# Learned estimates of DFT results (not first-principles results)

[ML-hybrid DFT (HSE06)] Sr3Tb2O5Cl2 (I4/mmm): ε∞ = 3.27
[ML-DFT (r2SCAN)] monoclinic Na2(O2)Cl (#12): ε∞ = 2.40
[ML-hybrid DFT (HSE06)] triclinic FeC2S2 (#2): ε∞ = 7.63
[ML-hybrid DFT (HSE06)] tetragonal MnBeSe2 (#122): ε∞ = 5.68
[ML-hybrid DFT (HSE06)] cubic ScSiBiO5 (#221): ε∞ = 4.68
[ML-r2SCAN+U and HSE06] hexagonal KSn(CO3)F (#188): ε∞ = 2.83
[ML-hybrid DFT (HSE06)] RbYbCl3 (Pm-3m): ε∞ = 2.76
[ML-HSE06, on the structure from r2SCAN] orthorhombic NaOH·H2O (#61): HSE06 electronic dielectric constant = 2.11